Machine-learning estimates, not calculations

| compound | functional | remark | work of separation [J/m²] |
|---|---|---|---|
| PrScO$_{3}$ (101) with a c-BN (100) overlayer | ML-r2SCAN+rVV10 | - | 2.89 |
| Os (10-11) with an Er (10-10) overlayer | ML-r2SCAN+rVV10 | - | 4.52 |
| Fm-3m CeO2(111) on I41/a CaMoO4(112) | ML-r2SCAN+rVV10 | - | 1.37 |
| P63/mmc Mo2GaC(0001) on R-3m Pt2Te3(0001) | ML-r2SCAN+rVV10 | - | 2.33 |
| Ag$_{2}$O$_{3}$ (110) with a hexagonal Co (0001) overlayer | ML-r2SCAN+rVV10 | this method failed a lab check: work of separation | 4.62 |
| RuGa$_{2}$ (001) with a Ta$_{4}$AlC$_{3}$ (0001) overlayer | ML-r2SCAN+rVV10 | this method failed a lab check: work of separation | 4.44 |
| TaN-terminated tungsten carbide-type TaN (10−11)/Pt (001) interface | ML-r2SCAN+rVV10 | this method has passed no lab check, and failed one on pairs that react | 4.06 |
| N-terminated Ti$_{3}$AlN (001)/Ti (0001) interface | ML-r2SCAN+rVV10 | this method has passed no lab check, and failed one on pairs that react | 3.83 |
| RbTbSe$_{2}$ (10-14) with a SrMg$_{2}$Sb$_{2}$ (0001) overlayer | ML-r2SCAN+rVV10 | - | 0.67 |
| P6/mmm YSi2(10-10) on R-3 In6WO12(11-20) | ML-r2SCAN+rVV10 | this method failed a lab check: work of separation | 1.3 |
| hexagonal ZnS (10-10) [4H polytype] with an AlB2-type YSi$_{2}$ (10-10) overlayer | ML-r2SCAN+rVV10 | this method failed a lab check: work of separation | 0.73 |
| Fm-3m PrH2(110) on Ia-3 La2O3(110) | ML-r2SCAN+rVV10 | this method failed a lab check: work of separation | 1.57 |